ML-r2SCAN predicts that Mg17Al4Rh14 in P4/mmm has a density of states at the Fermi level of 0.293 per eV per atom. ML-r2SCAN gives BiSeY2 in #63 a density of states at the Fermi level of 0.396 per eV per atom. ML-r2SCAN+rVV10 predicts that AuSTe2Y4 in #10 has a density of states at the Fermi level of 0.567 per eV per atom. ML-r2SCAN gives As3Ba2Pd6 in #189 a density of states at the Fermi level of 0.241 per eV per atom. ML-r2SCAN predicts that Ag13Al3 in #227 has a density of states at the Fermi level of 0.260 per eV per atom. ML-r2SCAN gives AlAu2Hf8In7Pt14 in #38 a density of states at the Fermi level of 0.264 per eV per atom. ML-r2SCAN predicts that V6ZnPt5 in Immm has a density of states at the Fermi level of 0.628 per eV per atom. ML-r2SCAN predicts that AlFe5Si4 in #123 has a density of states at the Fermi level of 0.202 per eV per atom. ML-r2SCAN predicts that Sc2RhAl5 in Pbam has a density of states at the Fermi level of 0.372 per eV per atom. ML-r2SCAN predicts that Pt9Sc2Y in #123 has a density of states at the Fermi level of 0.72 per eV per atom. ML-r2SCAN predicts that In23Sr6 in #225 has a density of states at the Fermi level of 0.358 per eV per atom. ML-r2SCAN gives Ge2IrLa4 in #12 a density of states at the Fermi level of 0.80 per eV per atom. ML-r2SCAN+rVV10 predicts that Ca4Mg2As3 in Cmce has a density of states at the Fermi level of 0.215 per eV per atom. ML-r2SCAN gives Y7Al3 in P63mc a density of states at the Fermi level of 0.713 per eV per atom. ML-r2SCAN gives Au2Sn5 in #166 a density of states at the Fermi level of 0.409 per eV per atom. ML-r2SCAN gives AgPd6Sc2 in #187 a density of states at the Fermi level of 0.314 per eV per atom. ML-r2SCAN gives AsAuRu2 in #123 a density of states at the Fermi level of 0.510 per eV per atom. ML-r2SCAN predicts that Ag5CoPd2 in #185 has a density of states at the Fermi level of 0.354 per eV per atom. ML-r2SCAN predicts that AlFeGaTi in #47 has a density of states at the Fermi level of 0.388 per eV per atom. ML-r2SCAN gives Hf4CuAlSe2 in P-6m2 a density of states at the Fermi level of 0.564 per eV per atom. ML-r2SCAN gives Ti4ZnBi in Cmmm a density of states at the Fermi level of 0.669 per eV per atom. ML-r2SCAN+rVV10 predicts that Au3FeNi2Te12 in #164 has a density of states at the Fermi level of 0.453 per eV per atom. ML-r2SCAN predicts that CaGa2Pt4Y in #166 has a density of states at the Fermi level of 0.381 per eV per atom. ML-r2SCAN predicts that Au3GePd in #160 has a density of states at the Fermi level of 0.326 per eV per atom. ML-r2SCAN+rVV10 gives Ba9La3N2 in P-3m1 a density of states at the Fermi level of 0.77 per eV per atom. ML-r2SCAN predicts that HfIr5As in Fd-3m has a density of states at the Fermi level of 0.381 per eV per atom. ML-r2SCAN gives Ag2Ca2Pd8Sc8SiSn in #25 a density of states at the Fermi level of 0.455 per eV per atom. ML-r2SCAN predicts that Y3Mg2Pd2CuAl in Amm2 has a density of states at the Fermi level of 0.696 per eV per atom. ML-r2SCAN gives CaLaPd2Zn4 in #38 a density of states at the Fermi level of 0.452 per eV per atom. ML-r2SCAN+rVV10 gives Sb5Te3 in #140 a density of states at the Fermi level of 0.427 per eV per atom. ML-r2SCAN gives Ge2SiSr2 in #12 a density of states at the Fermi level of 0.297 per eV per atom. ML-r2SCAN gives Ag8Cu2In in #12 a density of states at the Fermi level of 0.264 per eV per atom.